Estimates, from a fitted model

Columns: ML-estimated elastic constant C12 [GPa]; ML-estimated characteristic Debye temperature [K]; ML-estimated incompressibility [GPa]; ML-estimated melting temperature [K]; ML-estimated shear modulus [GPa]
BaCl0.95I0.05F 26.7 240 44.6 1263 20
Os0.15Re0.85 (space group P63/mmc) 269 420 378 3190 200
PSeF9 6.6 190 10.9 272 6.5
La1.5Sr0.5CuO4 88 410 124 1886 69
Ga2V 70 410 110 1289 75
YNi2B2N 150 510 197 1931 90
V0.8Cr0.2 (space group Im-3m) 126 400 168 1943 48
Ti5SiB2 78 650 159 2298 120
Cd0.95Zn0.05 38.3 200 46.3 559 21
F2 3.57 160 4.01 78.0 3.5
Rb2AgBiCl6 20.9 160 26.8 760 9
SiAu 88 230 113 958 38
SBr6 (space group Im-3m) 5.2 110 8.3 286 4.5
VGa 106 440 145 1574 79
Eu2GeSb8S16 21.3 220 33.9 957 18
V0.9Nb0.1 125 360 166 2037 43
GaVO4 93 510 111 1305 54
H2Mg0.97Mn0.03O2 43.5 570 41.1 1000 37
Ge3W5 185 370 261 2096 110
RbS10 6.1 180 10.8 466 6.5
TiSb0.1576B1.8124 90 920 215 2851 200
MnAlTe2 25.9 190 32.1 1185 17
NbInSi 99 380 129 1691 77
YTi 44.4 280 60 1590 29